Machine-learning estimates, not calculations

Formula & Functional & Remark & Result \\
\hline
Y3Ge4(001)/Lu(10-11) interface & estimated r2SCAN+rVV10 & - & work of separation (WoS) 2.55 J m⁻² \\
Co(0001) on a Ga2O3(0001) (corundum type) substrate & estimated r2SCAN+rVV10 & this method failed a lab check: a work of adhesion's change between two substrates & interfacial cleavage energy 1.31 J m⁻² \\
ThRh3(110)/ilmenite-type CaSnO3(01-12) interface & estimated r2SCAN+rVV10 & this method failed a lab check: work of separation & work of separation (WoS) 2.27 J m⁻² \\
Fd-3m LaMg2(100) on Fm-3m Co2FeAl(100) & estimated r2SCAN+rVV10 & - & work of separation (WoS) 3.14 J m⁻² \\